Estimates, from a fitted model

For each compound: ML-estimated bandgap [electron volts]; ML-estimated mean atomic volume [Å³/atom]
Cs6Zr2Ti5O17 | 3.9 17.19
Sc2Ir2S7 (Fd-3m) | 1.2 18.27
Sr2SmInSe5 | 2.3 27.9
LiTm0.77In0.23Te2 | 1.5 28.3
Na2Zn2AgPSe6 | 2.2 24.3
RbB5MnO9 | 4.7 11.18
Ca2.49Sr0.51Be2P4H10O20 | 7.6 9.94
Rb3K(CrO4)2 | 3.0 18.07
Fe12SiO20 (I23) | 2.4 10.38
Ga0.02In0.98P | 1.4 25.2
K2ZnSn2Te6 | 1.1 35.2
MgAg2Pb3S8 (Fd-3m) | 1.1 23.0
InCl3 | 5.1 26.5
Na2Sn2Hg3S2.4O5.6 | 2.6 18.35
Sr6CaCuTe3O17 | 3.0 13.42
RbNa2AsSe4 | 2.1 29.0
Tl1.98Cs0.02TeS3 | 1.7 27.8
Mg2Re3Bi2S5Se6 | 0.78 22.1
K0.5O4Rb0.5Tc (I41/a) | 3.7 17.69
Cs0.7K0.3O2 | 1.9 22.5
CsPb0.92Pt0.08I3 | 1.6 45.5
Rh0.1Ru0.9S1.97 | 1.3 14.75
Zn0.2Hg0.8O (P3221) | 2.2 15.34
Cs3AuAs2S8 | 2.0 30.3
Cu0.97Zn0.03O | 1.5 10.46
LiSbTe1.94Bi0.06 | 0.21 28.0
Ru0.5Ir0.5Se2 | 0.74 18.12
Cu2SnTeSe2 | 0.66 24.7
Er3Ge2S8Br | 2.5 22.7
GaCuSe1.07S0.93 | 2.1 20.3
CsFeO2 | 3.1 18.61
K3Rb3In4Ge7S23 | 2.7 26.2